Surrogate-model predictions

monoclinic gallium(III) oxide, In dopant on a Ga site adjacent to a F interstitial by ML-HSE06 → binding energy Eb (neutral defects, > 0 is attractive) 0.13 eV
monoclinic zirconium dioxide, Si dopant on a Zr site adjacent to a native Zr interstitial by ML-estimated HSE06 → binding energy Eb (Si_Zr^0 + Zr_i^4+ → (Si_Zr-Zr_i)^4+, > 0 is attractive) 1.6 eV
HfZrO4 (Pc), Se on O's site next to a vacancy of Zr, an ordered alloy by ML-HSE06 → binding energy Eb (Se_O^0 + V_Zr^4- → (Se_O-V_Zr)^4-, > 0 is attractive) 1.51 eV
beta-silicon carbide, Cl dopant on a C site adjacent to a Sn dopant on a Si site by ML-estimated HSE06 → binding energy Eb (p-type limit, EF = Ev, > 0 is attractive) -0.02 eV
bixbyite In2O3 (Ia-3), Be on In's site next to N on O's site by surrogate HSE06 → binding energy Eb (neutral defects, > 0 is attractive) 1.45 eV
monoclinic HfO2 (P21/c), interstitial Cu next to interstitial Cu by estimated HSE06 → binding energy Eb (Fermi level at the host's own trapped hole's level, > 0 is attractive) -1.6 eV
silicon, Al substitutional adjacent to a monovacancy by ML-estimated HSE06 → binding energy Eb (Al_Si^- + V_Si^2+ → (Al_Si-V_Si)^+, > 0 is attractive) 1.73 eV
α-aluminum oxide, C dopant on an O site adjacent to a Nb dopant on an Al site by ML-HSE06 → binding energy Eb (C_O^- + Nb_Al^2+ → (C_O-Nb_Al)^+, > 0 is attractive) 2.51 eV
IGZO (P2/m, monoclinic), Cd dopant on an In site adjacent to an In monovacancy, ordered alloy by surrogate HSE06 → binding energy Eb (Cd_In^- + V_In^3- → (Cd_In-V_In)^4-, > 0 is attractive) -1.01 eV
rhombohedral LaAlO3 (R-3c), K on Al's site next to interstitial H by ML-predicted HSE06 → binding energy Eb (K_Al^2- + H_i^- → (K_Al-H_i)^3-, > 0 is attractive) 0.07 eV
wurtzite GaN (P63mc), In on Ga's site next to Sn on Ga's site by surrogate HSE06 → binding energy Eb (EF = Ev + Eg/2, > 0 is attractive) -0.02 eV
cassiterite (stannic oxide), Nb dopant on a Sn site adjacent to a P dopant on a Sn site by estimated HSE06 → binding energy Eb (neutral defects, > 0 is attractive) -0.04 eV
α-quartz SiO2 (P3221), I on O's site next to S on O's site by estimated HSE06 → binding energy Eb (I_O^2+ + S_O^+ → (I_O-S_O)^3+, > 0 is attractive) -0.11 eV